Crystal  Space group  System  Method  Isotopically pure lattice thermal conductivity [W/(m K)]
O6Pt2Ru  No. 12  for T = 300 K  ML-r²SCAN+rVV10  85
RbTmMgTe3  Cmcm  at 300 K  ML-r²SCAN+rVV10  1.11